Estimates for ideal, clean interfaces

[ML-estimated r²SCAN+rVV10] NdCd(110)/MgAu(110) stack: W_sep = 1.8 J/m^2
[ML-estimated r²SCAN+rVV10] TlInS2(10-12)/BiOBr(001) stack: W_sep = 0.2 J/m^2
[ML-estimated r²SCAN+rVV10] AlInN2(110) [wurtzite (10-10)]/BP(111)B stack: W_sep = 3 J/m^2
[ML-estimated r²SCAN+rVV10] Ir(100)/CuGaSe2(110) stack (remark: this method failed a lab check: work of separation): W_sep = 2.7 J/m^2
[ML-estimated r²SCAN+rVV10] TiSb2(112)/Pd3Sn(111) stack: W_sep = 2.2 J/m^2
[ML-estimated r²SCAN+rVV10] MgAu(111)/Mg4Nb2O9(0001) stack (remark: this method failed a lab check: work of separation): W_sep = 1.2 J/m^2
[ML-estimated r²SCAN+rVV10] LaMg3(111)/SrTiO3(100) stack (remark: this method failed a lab check: work of separation): W_sep = 2.3 J/m^2
[ML-estimated r²SCAN+rVV10] IrGe(011)/ZrS(001) stack: W_sep = 0.9 J/m^2
[ML-estimated r²SCAN+rVV10] Y2C3(100)/MnPt(001) stack: W_sep = 2.7 J/m^2
[ML-estimated r²SCAN+rVV10] LuRh2(100)/WB2(0001) stack: W_sep = 4.6 J/m^2
[ML-estimated r²SCAN+rVV10] ZrRu(111)/tetragonal BaTiO3(210) stack (remark: this method failed a lab check: work of separation): W_sep = 2.2 J/m^2
[ML-estimated r²SCAN+rVV10] FeRh(100)/ZrTe3(001) stack: W_sep = 1.7 J/m^2
[ML-estimated r²SCAN+rVV10] Re(0001) on MgF2(110) (rutile structure) (remark: this method failed a lab check: a work of adhesion's change between two substrates): W_sep = 0.7 J/m^2
[ML-estimated r²SCAN+rVV10] Co2MnAl(110)/CuTe(001) stack: W_sep = 1.2 J/m^2
[ML-estimated r²SCAN+rVV10] CeO2(110)/Ge(110) stack: W_sep = 1.6 J/m^2
[ML-estimated r²SCAN+rVV10] P-31m Ta2N(10-10) on R-3 ZnPdF6(01-12) (remark: this method failed a lab check: work of separation): W_sep = 5.7 J/m^2